Estimates, from a fitted model

For each compound: ML-estimated melting point [K]; ML-estimated bulk modulus B [GPa]; ML-estimated formation energy [eV/atom]; ML-estimated highest phonon frequency [cm⁻¹]
HoBi2: 1339, 59, -0.67, 130
La16Al10Pd3: 1159, 51, -0.52, 260
InO: 1596, 93, -1.6, 500
GdCl3O12: 534, 37.5, -0.71, 1200
RbBaCl3: 1037, 20.9, -2.7, 200
Li5Sc2Al3S10: 1459, 51, -1.7, 470
Rb4Te3I6Cl6: 717, 13.7, -1.1, 250
Ca0.2Sr0.8F2: 1568, 73, -4.2, 350
Rh5Pb3: 1368, 150, -0.13, 220
CrGaS3 (C2/c, monoclinic): 1449, 45.2, -0.9, 430
Fm-3m Cs3PrI6: 967, 10.2, -1.7, 130
BaLi2Mg(AsO4)2: 1405, 71, -2.4, 930
C2/c HgH4C6ClNO2: 529, 15.2, -0.17, 3300
Cu1.92O0.9I0.036Cl0.144: 1331, 97, -0.58, 620
La3TbSe6: 1859, 68, -2.2, 210
YbSbS3 (Pnma, orthorhombic): 1238, 43.5, -1.2, 330
Ho2Fe6Pd3Br30: 599, 12.9, -0.9, 310
La2BN3: 1881, 120, -1.6, 1400
Tl2Sn(PS3)2: 817, 20.7, -0.42, 570
B4O: 2172, 203, -0.9, 1200
Fe0.279Ni0.651S: 1231, 91, -0.50, 370
Cu1.55Ga1.45S4 (Fd-3m, cubic): 1151, 70, -0.61, 390
BrCl5: 189, 6.7, -0.14, 480
Rb9BiSe6: 1015, 17.0, -1.2, 170
P6/mmm SiIn5: 462, 46.6, 0.01, 180
CsPdBr3 (Pnma, orthorhombic): 742, 12.5, -1.2, 250
ZrNi2Sb: 1710, 145, -0.67, 220
Al4Ir3: 1971, 206, -0.9, 390
sulfur monoxide: 289, 9.1, -0.9, 950
Fm-3m BrO2: 374, 17.5, 0.08, 880
Rh2Ti: 1815, 219, -0.62, 270
V5Mg: 1502, 125, 0.09, 360